Rough figures, taken from calculations and perturbed at random.

Estimated segregation energy (from the interior of In0.5Ga0.5As) for magnesium sitting on gallium or indium sites where the In0.5Ga0.5As layer meets the underlying InP(001) (0.72 x 10^14 cm^-2) (approximate r2SCAN): about 0.1 eV.
The approximate r2SCAN result for the segregation energy (from the interior of Si0.5Ge0.5) of Tl in place of Ge or Si at the interface of Si0.5Ge0.5 on Si(001) (1.69×10¹⁴ per cm²) (remark: the alloy is an ordered stand-in) is about 0.1 eV.
The segregation energy (from the interior of GaAs) obtained with approximate HSE06 for magnesium sitting on gallium or indium sites where the In0.5Ga0.5P layer meets the underlying GaAs(001) (1.56 x 10^14 cm^-2) is -0.17 eV.
The value we adopt for the approximate r2SCAN segregation energy (from the interior of Si0.5Ge0.5) of the Si0.5Ge0.5/Si(111) heterojunction with P on an interfacial Ge or Si site (0.65 x 10^14 cm^-2) (remark: the alloy is an ordered stand-in) is about -0.07 eV.
Approximate r2SCAN | Sb_Ge or Sb_Si at the Si0.5Ge0.5/Ge(001) heterointerface (1.55 x 10^14 cm^-2) (remark: the alloy is an ordered stand-in) | segregation energy (from the interior of Si0.5Ge0.5) | 0.14 eV
For the segregation energy (from the interior of Si0.5Ge0.5) of Tl in place of Ge or Si at the interface of Si0.5Ge0.5 on Si(110) (1.19×10¹⁴ per cm²) (remark: the alloy is an ordered stand-in), approximate r2SCAN yields about 0.0 eV.
Method: approximate r2SCAN; property: segregation energy (from the interior of InP); structure: Si in place of Al or In at the interface of In0.5Al0.5As on InP(001) (0.72×10¹⁴ per cm²); value: about -0.02 eV.
In the case of Na_i at the Si/Si0.75Ge0.25(001) heterointerface (1.66 x 10^14 cm^-2) (remark: the alloy is an ordered stand-in), the segregation energy (from the interior of Si0.75Ge0.25) from approximate r2SCAN is 0.1 eV.
Property: segregation energy (from the interior of Si0.75Ge0.25); system: the Si0.75Ge0.25/Si(001) heterojunction with Sn on an interfacial Ge or Si site (1.69 x 10^14 cm^-2) (remark: the alloy is an ordered stand-in); approximate r2SCAN value: about -0.03 eV.
We consider cadmium sitting on aluminum or gallium sites where the AlAs layer meets the underlying GaAs(001) (1.56 x 10^14 cm^-2), for which the approximate HSE06 segregation energy (from the interior of GaAs) is about 0.01 eV.
The segregation energy (from the interior of GaN) obtained with approximate r2SCAN for Sn in place of Ga or In at the interface of In0.25Ga0.75N on GaN(0001) (0.95×10¹⁴ per cm²) is about -0.3 eV.
With approximate HSE06, the segregation energy (from the interior of GaN) for an interstitial fluorine atom at the interface of Al0.25Ga0.75N grown on (0001)-oriented GaN (2.85 x 10^14 cm^-2) is -0.19 eV.
For manganese sitting on aluminum or gallium sites where the Al0.25Ga0.75As layer meets the underlying GaAs(001) (1.56 x 10^14 cm^-2), the segregation energy (from the interior of GaAs) expected from approximate HSE06 is about 0.01 eV.
Within approximate r2SCAN, the segregation energy (from the interior of Si) for Li as an interstitial at the interface of Si0.5Ge0.5 on Si(111) (1.95×10¹⁴ per cm²) (remark: the alloy is an ordered stand-in) comes to about 0.00 eV.
Within the approximate r2SCAN approximation, the segregation energy (from the interior of Si) for the Si0.75Ge0.25/Si(110) heterojunction with Sb on an interfacial Ge or Si site (0.6 x 10^14 cm^-2) (remark: the alloy is an ordered stand-in) takes the value about 0.00 eV.
The approximate r2SCAN functional places the segregation energy (from the interior of Al0.25Ga0.75As) for zinc sitting on aluminum or gallium sites where the Al0.25Ga0.75As layer meets the underlying GaAs(001) (1.56 x 10^14 cm^-2) at about -0.07 eV.
Going by approximate HSE06, the segregation energy (from the interior of GaAs) for boron sitting on aluminum or gallium sites where the Al0.5Ga0.5As layer meets the underlying GaAs(001) (1.56 x 10^14 cm^-2) should be about 0.08 eV.
